Estimated by a model fitted to DFT

Calculations on vacancy-assisted Se on O sites (with V_O) in the 0 charge state in bixbyite Y2O3 with ML-HSE06 yield a diffusion barrier of 3.09 eV.